# Output of a DFT surrogate for possibly hypothetical materials (not simulated directly)

orthorhombic NiK₂S₂ in Immm, no. 71 by ML-r2SCAN with spin–orbit coupling => spin-orbit-induced spin splitting in the valence band 0.01 meV
monoclinic Ga₅AuTe₈ in C2, no. 5 by ML-r2SCAN with spin–orbit coupling => spin-orbit-induced spin splitting in the valence band 2.18 meV
monoclinic SnGa₄Sc₂Li₁₀O₁₆ in P2₁/c, no. 14 by ML-r2SCAN with spin–orbit coupling => spin-orbit-induced spin splitting in the valence band 0.00 meV
tetragonal CaBa₄O₅ in I4/m, no. 87 by ML-r2SCAN with spin–orbit coupling => spin-orbit-induced spin splitting in the valence band 0.00 meV
Sr4Ga6O12Se in I-43m by ML-r2SCAN with spin–orbit coupling => spin-orbit-induced spin splitting in the valence band 0.02 meV
orthorhombic CH₆ClBrO in Pbcm, no. 57 by ML-r2SCAN with spin–orbit coupling => spin-orbit-induced spin splitting in the valence band 0.00 meV
trigonal NbAl₃Sr₃Si₂O₁₄ in P321, no. 150 by ML-r2SCAN with spin–orbit coupling => spin-orbit-induced spin splitting in the valence band 2.76 meV
tetragonal CaSiN₂ in I-42d, no. 122 by ML-r2SCAN with spin–orbit coupling => spin-orbit-induced spin splitting in the valence band 0.00 meV
monoclinic CuCs₂H₃ in C2/c, no. 15 by ML-r2SCAN with spin–orbit coupling => spin-orbit-induced spin splitting in the valence band 0.00 meV
N13H7Cl2FO2 in P21 by ML-r2SCAN with spin–orbit coupling => spin-orbit-induced spin splitting in the valence band 0.06 meV
cubic ScLiCs₂F₆ in Fm-3m, no. 225 by ML-r2SCAN with spin–orbit coupling => spin-orbit-induced spin splitting in the valence band 0.00 meV
rhombohedral SnLa₃K₁₀Cl₂₁ in R3m, no. 160 by ML-r2SCAN with spin–orbit coupling => spin-orbit-induced spin splitting in the valence band 0.26 meV